Machine-learning estimates, not calculations

Crystal & Symmetry & Case & Method & Migration barrier [eV] \\
\hline
polar orthorhombic HfO₂ & - & Cᵢ diffusion, q=0 & estimated r2SCAN meta-GGA & 1.6 \\
Si & - & Coᵢ diffusion, q=+2 & ML-predicted HSE06 hybrid DFT & 0.65 \\
CdTe & - & Moᵢ diffusion, q=0 & ML-estimated r2SCAN meta-GGA & 0.81 \\
diamond-cubic C & - & migration of the O_C–V_C pair, q=+2 & ML-predicted r2SCAN meta-GGA & 6.73 \\
NiSi2 & Fm-3m & Sn migration by the vacancy mechanism, fluorite-type, on Ni's site, paired with a vacancy of Ni & ML-estimated r2SCAN meta-GGA & 3.49 \\
θ-Al₂O₃ & - & migration of the Se_O–V_O pair, q=+2 & ML-predicted r2SCAN meta-GGA & 2.55 \\
ZnTe & - & Cᵢ diffusion, q=0 & ML-estimated HSE06 hybrid DFT & 0.87 \\
rhombohedral YOF & - & Cᵢ diffusion, q=0 & ML-r2SCAN meta-GGA & 1.35 \\
α-quartz GeO₂ & - & Wᵢ diffusion, q=0 & surrogate r2SCAN meta-GGA & 1.8 \\
ZrO2 & P42/nmc & vanadium migration by the interstitial mechanism, tetragonal, charge +2 & ML-estimated r2SCAN meta-GGA & 2.38 \\
rhombohedral LiTaO₃ & - & Zrᵢ diffusion, q=+4 & estimated HSE06 hybrid DFT & 3.13 \\
Ni & - & migration of the Pt_Ni–V_Ni pair & ML-r2SCAN meta-GGA & 1.42 \\
ZnO & - & migration of the Re_Zn–V_Zn pair, q=-1 & ML-estimated HSE06 hybrid DFT & 1.81 \\
SiC & F-43m & Zn migration by the vacancy mechanism, 3C, on Si's site, paired with a vacancy of Si, charge 0 & estimated r2SCAN meta-GGA & 5.04 \\
WSe2 & P63/mmc & Fe migration by the interstitial mechanism, bulk 2H, charge 0 & ML-predicted r2SCAN meta-GGA & 0.84 \\
anatase TiO₂ & - & Moᵢ diffusion, q=+6 & surrogate r2SCAN meta-GGA & 2.22 \\
Ir & Fm-3m & Ge migration by the vacancy mechanism, fcc, on Ir's site, paired with a vacancy of Ir & ML-r2SCAN meta-GGA & 2.14 \\
zinc-blende ZnS & - & Siᵢ diffusion, q=0 & ML-predicted r2SCAN meta-GGA & 0.82 \\
bixbyite Sc₂O₃ & - & Brᵢ diffusion, q=+1 & ML-predicted r2SCAN meta-GGA & 1.53 \\
bixbyite In₂O₃ & - & Wᵢ diffusion, q=+4 & estimated HSE06 hybrid DFT & 1.76 \\
β-Si₃N₄ & - & migration of the Se_N–V_N pair, q=+2 & ML-predicted HSE06 hybrid DFT & 5.16 \\
bulk 2H-WS₂ & - & Beᵢ diffusion, q=+2 & ML-estimated r2SCAN meta-GGA & 0.73 \\
orthorhombic YF₃ & - & Nᵢ diffusion, q=+3 & surrogate HSE06 hybrid DFT & 1.14 \\
TiN & - & migration of the Al_N–V_N pair & estimated r2SCAN meta-GGA & 3.79 \\
GaN & - & Asᵢ diffusion, q=+1 & ML-estimated r2SCAN meta-GGA & 0.97 \\
Y2O3 & Ia-3 & Se migration by the interstitial mechanism, bixbyite, charge 0 & ML-predicted r2SCAN meta-GGA & 1.25 \\
ordered ferroelectric HfZrO₄ & - & Siᵢ diffusion, q=-2 & ML-predicted HSE06 hybrid DFT & 0.94 \\
Mo & - & migration of the Zn_Mo–V_Mo pair & ML-estimated r2SCAN meta-GGA & 1.53 \\
Nb & Im-3m & F migration by the vacancy mechanism, bcc, on Nb's site, paired with a vacancy of Nb & estimated r2SCAN meta-GGA & 1.01 \\
AlN & P63mc & Pt migration by the interstitial mechanism, wurtzite, charge +1 & ML-HSE06 hybrid DFT & 1.11 \\
hexagonal La₂O₃ & - & Pdᵢ diffusion, q=0 & estimated HSE06 hybrid DFT & 0.63 \\
zircon-type HfSiO₄ & - & Agᵢ diffusion, q=+2 & surrogate r2SCAN meta-GGA & 0.31 \\